Estimates, from a fitted model

For each compound: ML-estimated ΔH_f [eV/atom]; ML-estimated atomic volume [Å^3]
O₉Ru₂U₂ -2.45 12.6
K₂US₄ -1.56 28
AmH₃Cl₆ -1.45 21
Sr(PaO₃)₂ -3.85 14.4
Np2O3 -3.44 14.8
PuPd₁₀W -0.27 15.5
UBi₆S₄O₁₁ -1.51 17.2
SrPuO3 -3.45 15.5
AmAg -0.22 25
ThPd₂ -0.93 20
CuPuO₃ -2.40 12.3
U₂In -0.08 24
NpRu -0.26 19.1
ThGe₂ -0.62 23
Ba₃U₃WO₁₅ -3.25 16.3
ThNb₂S₇ -1.40 21